Estimated by a model fitted to DFT

crystal  space group  case  method  remark  result
polar orthorhombic HfO2  -  Si_Hf substitutional defect and one Sc atom in place of a host Hf atom side by side  ML-HSE06  shallow levels aren't counted  +2/+1 ionization level above the VBM 0.51 eV
monoclinic ZrO2  P21/c  nearest-neighbour pair of the Ca-on-Zr substitution and Lu at a site normally held by Zr  ML-predicted HSE06  shallow levels aren't counted  distance of the 0/-1 level below the conduction band 4.35 eV
bixbyite Sc2O3  -  Te on O's site next to interstitial H  ML-estimated HSE06  -  binding energy (Fermi level at mid-gap) 0.49 eV
4H-SiC  -  nearest-neighbor pair of Zn replacing a C atom and As substituting for C  estimated HSE06  -  complex binding energy, As_C(+1) + Zn_C(0) → As_C–Zn_C(+1) 0.32 eV
rutile GeO2  -  Y occupying one Ge site immediately neighbouring La occupying one Ge site  ML-predicted HSE06  -  binding energy when E_F lies at the valence band's top 0.84 eV
sapphire (Al2O3)  -  Ge replacing an Al atom beside a Be_Al substitution  surrogate HSE06  -  complex binding energy, Be_Al(0) + Ge_Al(+1) → Be_Al–Ge_Al(+1) 0.24 eV
cubic Y2O3  Ia-3  substitutional B on the Y sublattice next to interstitial O  ML-estimated HSE06  -  neutral-state association energy 0.61 eV
wurtzite GaN  -  Ag on the Ga site paired with a V_Ga vacancy  surrogate HSE06  shallow levels aren't counted  transition level below conduction band (+1/0) 2.31 eV
C  Fd-3m  Ga_C-Ge_C pair  ML-predicted HSE06  -  pair binding energy for a Fermi level at the conduction band's bottom -2.73 eV
zinc-blende GaAs  -  Be on Ga's site next to Cl on As's site  ML-HSE06  -  binding energy (positive if they attract) (between neutral defects) 1.67 eV
zinc-blende CdTe  F-43m  first-neighbour pair formed by an extra Fe atom between lattice sites and Br occupying one Te site  ML-predicted HSE06  -  binding energy for E_F pinned at the valence band's top -0.49 eV
β-Ga2O3  -  complex of substitutional C on the Ga sublattice and a Ni atom at an interstitial site  ML-HSE06  shallow levels aren't counted  transition level above valence band (+1/-1) 4.16 eV
zinc-blende InP  -  nearest-neighbor pair of a Cr interstitial and C on the P site  ML-HSE06  -  pair binding energy for a Fermi level at the valence band's top 1.06 eV
Si2N2O  Cmc21  Ta interstitial with charge 0, orthorhombic  estimated r2SCAN  -  rate-limiting migration barrier 0.98 eV
zinc-blende AlAs  -  Na substituting for Al next to interstitial Na  ML-predicted HSE06  shallow levels aren't counted  +1/0 charge-state transition energy above the VBM 0.17 eV
zinc-blende GaP  -  interstitial N atom and the F interstitial side by side  ML-predicted HSE06  -  fixed-charge binding energy for F_i(-1) + N_i(0) → F_i–N_i(-1) 0.56 eV
ZnS  -  W in interstitial configuration with charge 0, zinc-blende  surrogate HSE06  -  migration barrier 1.25 eV
2H-WSe2  P63/mmc  substitutional Ca on the W site immediately neighbouring N at a site normally held by Se  surrogate HSE06  -  binding energy (positive if they attract) (Fermi level at the conduction band's bottom) -0.61 eV
diamond cubic Si  -  Ge on Si's site next to interstitial Cl  ML-estimated HSE06  shallow levels aren't counted  (+1/0) level measured from the valence band maximum 1.07 eV
cubic ZnTe  -  Cl_i defect directly beside Al substituting for Zn  ML-predicted HSE06  -  binding energy of the +2 complex -0.11 eV
wurtzite ZnO  P63mc  Ga_Zn substitution next to an extra, interstitial Li atom  surrogate HSE06  -  charge-neutral pair binding energy -0.56 eV
hexagonal BN  -  In replacing a B atom next to substitutional Sb on the B sublattice  ML-HSE06  -  defect-pair binding energy for In_B(0) + Sb_B(0) → In_B–Sb_B(0) 0.52 eV
CuAu-type InGaAs2  -  nearest-neighbor pair of Cu substituting for Ga and Ag on the Ga site, an ordered alloy  ML-HSE06  -  neutral complex dissociation energy 0.26 eV
quartz (SiO₂)  P3₂21, #154  pair made of N in an interstitial position and vanadium in an interstitial position  surrogate HSE06 hybrid DFT  -  binding energy (positive if they attract) (N_i(-1) + vanadium_i(0) → N_i–vanadium_i(-1)) 1.03 eV
rutile SnO2  -  Cd at a site normally held by Sn adjacent to the Na_Sn substitutional defect  estimated HSE06  -  binding energy (attraction positive) for Cd_Sn(-2) + Na_Sn(-1) → Cd_Sn–Na_Sn(-3) 0.05 eV
wurtzite AlN  -  arsenic at a nitrogen site next to manganese replacing an aluminum atom  surrogate HSE06  -  binding energy (positive if they attract) (As_N(0) + Mn_Al(0) → As_N–Mn_Al(0)) 1.03 eV
crystalline InGaZnO4, with Ga and Zn ordered in rows  -  N_O-Si_O complex  ML-predicted HSE06  shallow levels aren't counted  +3/+1 ionization level above the VBM 1.91 eV